ML estimates for known or invented materials:

ML-DD-RSH-CAM predicts that Sb on Ge's site in Cs2GeSe3 in P-1 (remark: further charges may be stable) has a transition level below conduction band (+1/0) of 1.82 eV.
ML-r2SCAN with HSE06 band edges gives substitutional Sb on the Ge site (Sb_Ge) in Mg2Ge2As3P in C2, monoclinic (remark: further charges may be stable) a transition level below conduction band (+1/0) of 0.25 eV.
ML-HSE predicts that Mg on Cu's site in KCu3Te2 in C2/m (remark: further charges may be stable) has a transition level below conduction band (+1/0) of 0.29 eV.
ML-DD-RSH-CAM predicts that substitutional Te on the Sb site (Te_Sb) in Sr4SbAsO in I4mm, tetragonal (remark: further charges may be stable) has a transition level below conduction band (+1/0) of 0.01 eV.